Task: estimate the ML-hybrid DFT (HSE06) result for SrNiF4 (strontium nickel fluoride) (space group I4/mcm).
Answer: estimated electronic band gap 5.7 eV

Task: estimate the ML-DD-RSH-CAM with spin-orbit coupling result for aluminum metaborate (space group P-421c).
Answer: estimated electronic band gap 10.3 eV

Q: What does ML-DD-r²SCANH with spin-orbit coupling give for Cl6F7La3Pb6Te4 (space group R3m)?
A: The estimated electronic band gap is 1.8 eV.

Q: What does ML-hybrid DFT (HSE06) give for Ni2WO4(O2) (space group Pbcn)?
A: The estimated electronic band gap is 1.7 eV.

Task: estimate the ML-hybrid DFT (HSE06) result for As3Bi4Ca10Te (space group P63/mmc).
Answer: estimated electronic band gap 0.0 eV

Task: estimate the ML-hybrid DFT (HSE06) result for B2Li3O12ScSi3 (space group P21/m).
Answer: estimated electronic band gap 7.2 eV

Q: What does ML-hybrid DFT (HSE06) give for BaMgCdSb2 (barium magnesium cadmium antimonide) (space group Pnma)?
A: The estimated electronic band gap is 0.8 eV.

Task: estimate the ML-GW (G₀W₀@HSE06) result for CaCdTe2 (calcium cadmium telluride) (space group P3m1).
Answer: estimated electronic band gap 2.7 eV

Q: What does ML-hybrid DFT (HSE06) give for Cs2NbO6Sb (space group Fm-3m)?
A: The estimated electronic band gap is 3.7 eV.

Q: What does ML-hybrid DFT (HSE06) give for the Na-Zn-Sn compound Na2ZnSn5 (space group Cc)?
A: The estimated electronic band gap is 0.5 eV.

Q: What does ML-GW (G₀W₀@r²SCAN) give for RaCuO2 (radium copper oxide) (space group Cmcm)?
A: The estimated electronic band gap is 2.2 eV.

Q: What does ML-hybrid DFT (HSE06) give for Cu2S5Sb2 (space group P-6m2)?
A: The estimated electronic band gap is 0.0 eV.

Q: What does ML-G0W0 with spin-orbit coupling give for ClO3SbTe (space group Pnma)?
A: The estimated electronic band gap is 5.1 eV.

Q: What does ML-hybrid DFT (HSE06) give for AsCu3F18Li8Se4 (space group P-1)?
A: The estimated electronic band gap is 2.0 eV.

Task: estimate the ML-hybrid DFT (HSE06) result for Ac2CsK2PrSe6 (space group P1) (remark: 4f levels left out).
Answer: estimated electronic band gap 3.0 eV

Task: estimate the ML-hybrid DFT (HSE06) result for Sr6MgCu2W3O18 (space group I4/mmm).
Answer: estimated electronic band gap 3.2 eV